ML-DFT-r2SCAN predicts that Al$_{6}$O$_{12}$Sr$_{4}$Te sodalite has a hole effective mass m$_{h}$* of 13 m_0.
ML-DFT-r2SCAN predicts that In solute in Ni at 750 K has a ΔG$_{seg}$ at grain boundaries of -0.7 eV.
an ML model of a dielectric-dependent hybrid+SOC gives the K$_{0.5}$Ag$_{0.5}$Ta$_{0.5}$Nb$_{0.5}$O$_{3}$/sodium antimonate heterojunction, coherently strained to (001)-oriented KTaO$_{3}$ (remark: this method failed a lab check) a conduction band step from K$_{0.5}$Ag$_{0.5}$Ta$_{0.5}$Nb$_{0.5}$O$_{3}$ to NaSbO$_{3}$ of -1.1 eV.
ML-DFT-r2SCAN gives amorphous W62Sn38 oxide (remark: a learned potential made the glass) a static dielectric constant of 11.
ML-HSEsol predicts that HgUSe$_{4}$ (mercury uranium selenide) (P2/c) has an electronic dielectric constant of 9.
ML-DFT-r2SCAN gives amorphous Ta$_{2}$O$_{5}$/Y$_{2}$O$_{3}$-doped SiO$_{2}$ (6.5 mol% Ta$_{2}$O$_{5}$ and 2.2 mol% Y$_{2}$O$_{3}$) (remark: a learned potential made the glass) an energy of formation of -3.0 eV/atom.
ML-r2SCAN+rVV10 predicts that amorphous As36W31B24Ba9 oxide (remark: a learned potential made the glass) has a Young modulus of 35 GPa.
ML-r2SCAN+rVV10 with HSE06 band edges predicts that platinum diselenide monolayer contacted by tin (100) (remark: this method failed a lab check) has a Φ$_{Bn}$ of 0.7 eV.
ML-DFT-r2SCAN predicts that AsBa$_{4}$La$_{7}$S$_{23}$TiZr$_{4}$ (P1) has an ε$_{elec}$ from r2SCAN of 7.3.
ML-r2SCAN+rVV10 predicts that AgCsKNbS$_{4}$ (I$\bar{4}$) has an electron effective mass m* of 1.6 m_0.
ML-DFT-r2SCAN predicts that a-GeO$_{2}$-ZnO-WO$_{3}$-SiO$_{2}$ (29 mol% ZnO, 17 mol% WO$_{3}$ and 6 mol% SiO$_{2}$, balance GeO$_{2}$) (remark: a learned potential made the glass) has a static dielectric constant of 9.
ML-DFT-r2SCAN predicts that Hf as a dilute alloying solute in A15 wolfram has a solution energy relative to the elemental solute of 0.2 eV.
ML-DFT-r2SCAN predicts that the Ag-Au compound Ag$_{5}$Au$_{4}$ (Cm) has a modulus of rigidity of 29 GPa.
ML-DFT-r2SCAN gives the (212) surface plane of Mn-Ni-Ag compound MnNi$_{2}$Ag (P4/mmm) a vacuum work function of 4.3 eV.
ML-DFT-r2SCAN gives the (310) surface of Mg13Hg4Al12 (I-43m) a vacuum work function of 3.9 eV.
ML-DFT-r2SCAN gives Al$_{4}$Sn$_{6}$W$_{2}$Y$_{7}$Zr$_{4}$ (Pmn2$_{1}$) a bulk modulus B$_{0}$ of 90 GPa.